Machine-learning estimates for materials that may not exist (not simulated directly):

Calculations on RaBaSiO4 (Pnma, no. 62) with ML-r²SCAN yield an electron effective mass for density of states calculations of 0.41 m0.

Calculations on FrAcTiS4 (P21/m) with ML-r2SCAN+rVV10 yield an electron effective mass for density of states calculations of 3.1 m0.

With ML-r2SCAN+U+rVV10, we obtain for KSi2VF8 (Pmm2, no. 25) an electron effective mass for density of states calculations of 4.9 m0.

Calculations on Cd2SeO2F2 (P2/c, no. 13) with ML-r2SCAN+rVV10 yield an electron effective mass for density of states calculations of 1.61 m0.

Calculations on AlNbMoO7 (P2/c) with ML-r2SCAN+rVV10 yield an electron effective mass for density of states calculations of 3.0 m0.

With ML-r2SCAN+rVV10, we obtain for Zn3PBr2Cl (Pm, no. 6) an electron effective mass for density of states calculations of 0.258 m0.

Calculations on ordered Ba1.5Sr0.5Ge (Ibam, no. 72) with ML-r²SCAN yield an electron effective mass for density of states calculations of 0.29 m0.

With ML-r2SCAN+U, we obtain for Zr3TaO8 (P1, no. 1) an electron effective mass for density of states calculations of 4.3 m0.